Estimates, from a fitted model

For each compound: ML-estimated highest phonon frequency [cm⁻¹]; ML-estimated fusion temperature [kelvins]
neodymium iron molybdenum oxide (Nd2FeMoO6): 681 1875
As2Cl4Fe9O24: 999 1078
Br3Fe3MoNb4O16: 906 1335
CuBr0.97Cl0.03: 156 753
rubidium magnesium gallium fluoride (RbMgGaF6): 635 1213
CuKN8S2: 1797 582
strontium iron hydride (Sr2FeH6): 1742 1299
Mo2NdO8Y: 839 1815
Tb2MnCa0.8Ni0.2O6: 666 2107
monoclinic BaP2S6 (space group P21/c): 599 1032
CeIn3PSe4: 285 1348
Cs0.9K0.1F: 183 926
lithium magnesium lanthanum oxide (Li3MgLa3O7): 637 1926
strontium manganese indium oxide (Sr2Mn2In6O13): 666 1848
B4ErGa3O12: 1353 1524
potassium sodium arsenide (KNa2As): 165 953